# ML estimates (not simulated directly)

ML-r2SCAN with hybrid band edges run on Be₀.₅Zr₀.₅O₁.₀₉N₀.₂₇/GaN gate stack (remark: a learned potential made the glass; this method failed a lab check) finished: electron tunneling barrier = 1.21 eV
ML-hybrid DFT (HSE06) run on ZnSnSbAs (Cc), Ge on As's site (remark: further charges may be stable) finished: ε(0/−) − E_v = 0.00 eV
ML-DFT (r2SCAN) run on tetragonal Li₄MgIn₂GeTe₄S₄(112) surface (P4̄2m) finished: surface energy per unit area = 0.41 J/m²
ML-DFT (r2SCAN) run on Cu₃Al/HfO₂ (remark: a learned potential made the glass; this method failed a lab check) finished: effective work function (EWF) = 3.85 eV
an ML model of the study of adsorption in HSE06 (starting from r2SCAN's structures) run on orthorhombic Zr₃W₂N₈(100) surface (Cmce) finished: HSE06 ΔE_ads(H) = -0.59 eV
ML-r2SCAN+rVV10 run on CsAlSe3 (P21/c) finished: effective hole mass = 1.84 mₑ
ML-DFT (r2SCAN) run on LaPt3Ge (P4mm), (100) surface finished: electron work function = 4.07 eV
ML-hybrid DFT (HSE06) run on monoclinic ordered HgGeAs₀.₅P₁.₅ (C2), oxygen substitutional on phosphorus (O_P) (remark: further charges may be stable) finished: ε(0/−) − E_v = 0.47 eV
ML-DFT (r2SCAN) run on tetragonal Sr₄Mg₃Sn₁₅Rh₁₅(101) surface (P4̄2₁m) finished: electron work function = 3.89 eV
ML-r2SCAN+rVV10 run on Y₂Si₂O₇(110) (thortveitite type) covered by AgMg(110) (remark: this method failed a lab check) finished: ideal work of separation (W_sep) = 0.88 J/m²
ML-DFT (r2SCAN) run on YPd6Sn4 (P-6m2) finished: shear modulus = 26.1 GPa
ML-DFT (r2SCAN) run on YPtZn (F-43m), Zn and Y on each other's sites, charge: 0 finished: antisite pair formation energy (nearby sites) = 1.46 eV
ML-DFT (r2SCAN) run on crystalline Mo3HfN4 on amorphous Al2O3 (remark: a learned potential made the glass; this method failed a lab check) finished: effective work function (EWF) = 3.45 eV
ML-DFT (r2SCAN) run on LaAlS3 (Pnma), (101) surface, from the bulk band edges finished: E_vac − E_VBM = 6.13 eV
ML-DFT (r2SCAN) run on crystalline NbTaN₂/HfSiO₄, with 7 interfacial O atoms per nm² (remark: a learned potential made the glass) finished: unrelaxed work of separation = 2.83 J/m²
ML-r2SCAN+rVV10 run on monoclinic ordered Ba₁.₅Sr₀.₅VBr₆ (P2₁/c), at 300 K finished: lattice thermal conductivity without isotope scattering = 0.46 W m⁻¹ K⁻¹